Machine-learning estimates for materials that may not exist:

We ran ML-r2SCAN+rVV10 with HSE06 band edges on rhombohedral NaTmS<sub>2</sub>(0001) on top of cubic ScNiSb(110) (remark: 4f levels left out) and found that its VBO (NaTmS<sub>2</sub> − ScNiSb) is -1.8 eV.
We ran ML-r2SCAN with HSE06 band edges on O<sub>In</sub> in In<sub>3</sub>GaO<sub>6</sub> in Cm (remark: further charges may be stable) and found that its (0/-1) level relative to the valence band maximum is 2.0 eV.
When amorphous SnO<sub>2</sub>–TiO<sub>2</sub>–ZrO<sub>2</sub>–ZnO (57 mol% SnO<sub>2</sub>, 19 mol% TiO<sub>2</sub>, 18 mol% ZrO<sub>2</sub>, 6 mol% ZnO) is calculated with ML-r2SCAN with HSE06's shift (remark: a learned potential made the glass; this method failed a lab check), the predicted Tauc gap is 3.6 eV.
We ran ML-r2SCAN on the (010) Nb<sub>6</sub>I<sub>13</sub>F surface in Aea2 and found that its VBM depth below vacuum is 5.3 eV.
When Rb<sub>3</sub>Tl<sub>3</sub>W<sub>2</sub>F<sub>16</sub> in C2/m is calculated with ML-r2SCAN+U, the predicted bandgap energy is 2.2 eV.
We ran ML-r2SCAN on an amorphous SiO<sub>2</sub>/HfO<sub>2</sub> stack with an oxide layer whose cations are 75% actinium and 25% bismuth (remark: a learned potential made the glass; this method failed a lab check; the HfO2 is largely crystalline) and found that its Vth change is -0.74 V.
We ran ML-r2SCAN and r2SCAN+rVV10 on CaZnTe2 in R3m and found that its optical dielectric constant is 6.1.
When Sr<sub>2</sub>ScNbO<sub>6</sub> in R3 is calculated with ML-r2SCAN, the optical dielectric constant is 4.4.
When the (110) CuSnO<sub>3</sub> surface in P4mm is calculated with ML-r2SCAN, the surface energy is 0.9 J m⁻².
When La<sub>2</sub>Be<sub>3</sub>C<sub>3</sub> in P6<sub>3</sub>/mmc is calculated with ML-HSE06, the predicted bandgap energy is 0.0 eV.
We ran ML-r2SCAN+rVV10 on chalcopyrite MgGeP<sub>2</sub>(101) on top of orthorhombic SrBi<sub>2</sub>Ta<sub>2</sub>O<sub>9</sub>(100) (remark: this method failed a lab check) and found that its W<sub>sep</sub> is 1.6 J m⁻².
When the (110) In<sub>4</sub>SbP<sub>3</sub> surface in I-42m is calculated with ML-r2SCAN+rVV10, the VBM depth below vacuum is 5.2 eV.
We ran ML-r2SCAN with HSE06's shift on amorphous Hf66Zn20Mo7Al7 oxide (remark: a learned potential made the glass; this method failed a lab check) and found that its predicted Tauc gap is 4.1 eV.
When ZnWO<sub>4</sub>(010) with a Pd(111) overlayer is calculated with ML-r2SCAN+rVV10 with HSE06 band edges, the Φ<sub>Bn</sub> is 1.1 eV.
When amorphous Te<sub>87</sub>Ge<sub>11</sub>Se<sub>2</sub> is calculated with ML-r2SCAN+D3 (remark: a learned potential made the glass), the ΔE<sub>f</sub> is 0.1 eV/atom.
When Nb<sub>2</sub>PdAl in P4/mmm is calculated with ML-r2SCAN, the plasma frequency ω<sub>p</sub> is 5.6 eV.